## Ta<sub>2</sub>Cd<sub>3</sub>O<sub>8</sub> (C2/c)
ML-r²SCAN+SOC results
SOC-corrected r2SCAN band gap: 3.3 eV

## Hg<sub>2</sub>OAt (C2/c)
ML-r²SCAN+SOC results
SOC-corrected r2SCAN band gap: 0.6 eV

## C<sub>14</sub>H<sub>10</sub>Br<sub>2</sub>HgN<sub>4</sub>Si<sub>2</sub> (C2/c)
ML-r²SCAN+SOC results
SOC-corrected r2SCAN band gap: 2.6 eV

## PbH<sub>2</sub>CP<sub>2</sub>O<sub>6</sub> (C2/m)
ML-r²SCAN+SOC results
SOC-corrected r2SCAN band gap: 4.3 eV